Rough figures, taken from calculations and perturbed at random.

Approximate DFT-r2SCAN puts the transition level above valence band (+1/-1) for a complex of Al incorporated on the Zr sublattice and N incorporated on the O sublattice in ordered Hf0.5Zr0.5O2 (Pc, ordered alloy) at 1.31 eV.
The transition level above valence band (+1/0) that approximate DFT-r2SCAN assigns to a complex of F incorporated on the O sublattice and N incorporated on the O sublattice in alpha-aluminum(III) oxide is 1.7 eV.
Approximate DFT-r2SCAN | a complex of F incorporated on the O sublattice and an O vacancy defect in A-type lanthanum sesquioxide | transition level above valence band (+2/+1) | 3.3 eV
For a complex of Mg incorporated on the Al sublattice and Zr incorporated on the Al sublattice in α-aluminum(III) oxide, the transition level above valence band (-1/-2) expected from approximate DFT-HSE06 is 7.9 eV.
Result for a complex of La incorporated on the Hf sublattice and a Cu interstitial in monoclinic hafnium(IV) oxide, approximate PBE0 level, transition level above valence band (+1/0): about 2.52 eV.
Approximate DFT-HSE06 puts the transition level above valence band (-1/-3) for a complex of Mg incorporated on the Zr sublattice and a F interstitial in m-zirconium(IV) oxide (remark: Mg_Zr–F_i(-1) can rearrange into a lower defect; Mg_Zr–F_i can rearrange into a lower defect) at about 1.92 eV.
The transition level above valence band (+3/+2) that approximate DFT-HSE06 assigns to a complex of N incorporated on the O sublattice and a La vacancy defect in rhombohedral lanthanum aluminium oxide is 0.24 eV.
Approximate DFT-HSE06 transition level above valence band (+2/0) for a complex of Al incorporated on the Zn sublattice and Cl incorporated on the S sublattice in zinc-blende ZnS (F-43m) (remark: Al_Zn–Cl_S(+2) is lower with its parts further apart; the host may rearrange around Al_Zn–Cl_S(0)): about 2.96 eV.
In the approximate DFT-r2SCAN description of a complex of Al incorporated on the Hf sublattice and a H interstitial in monoclinic hafnium(IV) oxide, the transition level above valence band (0/-2) is about 3.78 eV.
Approximate PBE0 puts the transition level above valence band (+1/-1) for a complex of C incorporated on the Si sublattice and a H interstitial in quartz (silicon(IV) oxide) (P3_221) at 5.38 eV.
The approximate DFT-HSE06 prediction for the transition level above valence band (+2/+1) of a complex of Se at a substitutional site and Te at a substitutional site in diamond cubic elemental silicon is about 0.74 eV.
The transition level above valence band (+7/+5) obtained with approximate PBE0 for a complex of Al incorporated on the Hf sublattice and S incorporated on the O sublattice in monoclinic hafnium(IV) oxide (remark: Al_Hf–S_O(+7) has rearranged away from the named sites; the host may rearrange around Al_Hf–S_O(+7); Al_Hf–S_O(+7) may not be converged; the host may rearrange around Al_Hf–S_O(+5); Al_Hf–S_O(+5) may not be converged; a level of Al_Hf–S_O may be missing) is about 1.0 eV.
For Ca on Al's site next to Ga on Al's site in wurtzite AlN (P63mc), the transition level above valence band (0/-1) expected from approximate DFT-r2SCAN is about 0.3 eV.
Approximate DFT-HSE06 | a complex of C incorporated on the O sublattice and Ga incorporated on the Zr sublattice in monoclinic zirconium(IV) oxide (P2_1/c) (remark: the host may rearrange around C_O–Ga_Zr(+5); C_O–Ga_Zr(+5) may not be converged) | transition level above valence band (+5/+3) | 2.87 eV
